Estimated by a model fitted to DFT

{"formula": "polar orthorhombic HfO2", "sg": "Pca21", "case": "single Al atom replacing Hf directly beside substitutional K on the Hf site", "xc": "ML-predicted HSE06", "binding energy evaluated at the conduction band's bottom [eV]": 0.26}
{"formula": "wurtzite GaN", "case": "Hf atom occupying a Ga site paired with Te substituting for N", "xc": "estimated HSE06", "defect-pair binding energy for Hf_Ga(+1) + Te_N(+1) → Hf_Ga–Te_N(+2) [eV]": -0.57}
{"formula": "4H-SiC", "sg": "P63mc", "case": "complex of Cl at a C site and Ti at a Si site", "xc": "estimated HSE06", "remark": "shallow levels aren't counted", "0/-1 ionization level above the VBM [eV]": 2.73}
{"formula": "θ-Al2O3", "case": "Ga-on-Al substitution with one Mo atom in place of a host Al atom as its nearest neighbour", "xc": "surrogate HSE06", "binding energy (positive if they attract) (Fermi level at the valence band's top) [eV]": -0.13}
{"formula": "c-BN", "case": "nearest-neighbour pair of one Be atom in place of a host B atom and Cd occupying one B site", "xc": "ML-predicted HSE06", "remark": "shallow levels aren't counted", "transition level for -1/-2 relative to the VBM [eV]": 2.37}
{"formula": "anatase TiO2", "sg": "I41/amd", "case": "interstitial Co next to interstitial Co", "xc": "estimated HSE06", "remark": "shallow levels aren't counted", "transition level for +4/+3 relative to the VBM [eV]": 2.57}
{"formula": "rutile SnO2", "case": "Ca on Sn's site next to interstitial Fe", "xc": "surrogate HSE06", "binding energy of the pair in charge state 0 [eV]": 2.53}
{"formula": "c-Si", "case": "Bi_Si-Cu_i complex", "xc": "surrogate HSE06", "remark": "shallow levels aren't counted", "location of ε(+2/+1) above the valence band edge [eV]": 0.62}
{"formula": "diamond (C)", "case": "Al occupying one C site with the Co interstitial as its nearest neighbour", "xc": "ML-estimated HSE06", "remark": "shallow levels aren't counted", "(0/-1) level measured from the valence band maximum [eV]": 5.04}
{"formula": "BeO", "case": "Pd atom at an interstitial site carrying total charge 0, wurtzite", "xc": "estimated HSE06", "migration barrier [eV]": 0.57}
{"formula": "zinc-blende GaP", "case": "complex of a single F atom replacing P and F at an interstitial site at nearest-neighbour separation", "xc": "ML-HSE06", "energy released by the reaction F_P(+2) + F_i(-1) → F_P–F_i(+1) [eV]": 2.54}
{"formula": "hafnon, HfSiO4", "case": "F occupying one O site next to the Sr_Si substitutional defect", "xc": "ML-estimated HSE06", "remark": "shallow levels aren't counted", "(+3/+2) level measured from the valence band maximum [eV]": 0.16}
{"formula": "GeO2", "case": "Te substituting O and migrating via a O vacancy with charge 0, α-quartz", "xc": "ML-predicted HSE06", "activation energy for migration [eV]": 3.98}
{"formula": "zinc-blende GaAs", "case": "Lu_Ga substitution next to O replacing an As atom", "xc": "ML-HSE06", "remark": "shallow levels aren't counted", "(+1/-1) level measured from the valence band maximum [eV]": 0.88}
{"formula": "wurtzite AlN", "case": "Mn_Al substitutional defect paired with Te substituting for N at nearest-neighbour distance", "xc": "ML-estimated HSE06", "remark": "shallow levels aren't counted", "E(+3/+2) − E_VBM [eV]": 0.23}